formula	symmetry	case	method	remark	result
Ac2TiO4(CN2)	P2_1/c, No. 14	300 K	ML-r²SCAN	-	isotopically pure lattice thermal conductivity 1.88 W/(m K)
Sc7TlSn10Te18	Ibam, No. 72	-	ML-r²SCAN	-	estimated band gap 0.15 eV
ZrSiTe contact to 1L-MoS2	-	-	ML-r2SCAN+rVV10 with HSE06 band edges	this method failed a lab check	electron barrier 0.81 eV
Y3Mg2InS8	Fd-3m	-	ML-r2SCAN+rVV10	-	electron effective mass 0.34 electron masses